- RbBa2SbO5 in Immm: ML-DFT (r2SCAN) electron effective mass 0.5 m_0
- Cs2Co2Mo3O12 in P212121: ML-r²SCAN+U electron effective mass 20 m_0
- Bi2OSe2 in Cmc21: ML-r²SCAN+rVV10 electron effective mass 0.3 m_0
- NaTlBi2Cl2O8 in P21: ML-r²SCAN+rVV10 electron effective mass 1.2 m_0
- K2AgVSe4 in Fddd: ML-r²SCAN+rVV10 electron effective mass 4 m_0
- PbHg2F6 in P321: ML-DFT (r2SCAN) electron effective mass 0.9 m_0
- triclinic P3H25S2O45 in P-1: ML-r²SCAN+rVV10 electron effective mass 0.9 m_0
- SiTiSnO6 in P42nm: ML-DFT (r2SCAN) electron effective mass 1.6 m_0
- hexagonal lanthanum samarium iron oxide LaSm3Fe4O12 in P63/mmc: ML-r²SCAN+U electron effective mass 9 m_0
- rhombohedral NaBO2 in R3m: ML-DFT (r2SCAN) electron effective mass 0.6 m_0
- Dy4Ga2O9 in P21/c: ML-DFT (r2SCAN) electron effective mass 0.5 m_0
- triclinic C10H16Br2N2O2Sr in P-1: ML-r²SCAN+rVV10 electron effective mass 8 m_0